Rough figures, taken from calculations and perturbed at random

approximate HSE predicts that the Ge_Al-Sc_Al associate in w-aluminium nitride (remark: some electrons of Ge_Al–Sc_Al(-2) may be the host's own) has a (-/2-) CTL above the VBM of 5.42 eV.